Estimates, from a fitted model

Columns: ML-estimated static dielectric constant; ML-estimated bulk modulus [GPa]; ML-estimated thermal conductivity κ [W/mK]; ML-estimated linear expansion coefficient [ppm/K]; ML-estimated formation enthalpy [eV/atom]
K2La2Mg4CdSe9 is 12.2 36 1.10 15.4 -1.6
La2MgO4 is 30.0 130 3.31 12.0 -3.5
Mg0.66Zn0.34WO4 is 13.1 160 3.08 8.3 -2.4
Ca3YH9 is 12.2 50 4.14 14.7 -0.62
Ti0.25Zr0.225Ce0.025Hf0.25Sn0.25O2 is 29.7 180 2.95 5.9 -3.2
DyFeS3 is 20.2 80 1.67 12.9 -1.5
CuH4AuFO4 is 6.1 41 1.87 15.4 -0.9
Ba2NdSi2SbO10 is 11.8 100 1.44 9.1 -3.1
EuBe2Sb2 is 15.9 51 6.6 11.7 -0.50
Pb2.12Sn0.88O4 (space group Pbam) is 35.4 62 1.73 11.6 -1.4
Ca0.91Sr0.09MnS3 is 14.1 58 1.57 14.6 -1.4
Ba3(VSe4)(VO4) is 13.7 38 1.02 16.7 -2.3
CsZnF3 (cesium trifluorozincate) is 8.3 43 2.01 20.6 -2.9
Rb2HfMo3S12 is 11.2 18 1.43 23.0 -0.9
EuO2 is 16.0 170 5.4 11.7 -2.9
ZnBiPO is 24.5 58 5.6 13.3 -0.76
NaSrB0.95Cu0.05O3 is 10.1 73 2.09 17.0 -2.8
BaMn3S4 is 13.1 45 1.75 12.6 -1.4
CdTiAs2 is 21.2 64 4.03 7.4 -0.45
SrBa2MoO6 is 25.8 110 1.55 10.9 -2.9
Ba2Tb0.75Sc0.25NbCe0.018O6.04 is 44.3 150 2.46 7.8 -3.4
YNb3O9 is 34.5 140 1.78 7.6 -3.1
Ce0.8Bi0.2Te1.85 is 23.7 50 0.80 15.4 -1.3
CsSr1.6Ca0.4Nb3O10 is 60 90 1.47 11.3 -3.0
KLu(SO4)2 is 7.3 44 2.36 19.0 -2.4
AlVO4 (aluminium orthovanadate) is 8.3 120 4.45 6.9 -2.8
Ca0.58Sr0.42MnO3 is 37.1 170 2.50 13.5 -2.6
Ca2MgTaO6 is 19.6 150 3.39 9.8 -3.3
LaHoCu4B6O16 is 9.7 120 3.11 6.8 -2.4
SrZr(SiO3)3 is 8.0 120 2.52 2.5 -3.4
Gd4Ir4W2SeS17 is 15.3 80 2.38 8.7 -1.2
Mg0.3Be0.7O is 8.4 190 31.8 7.9 -3.1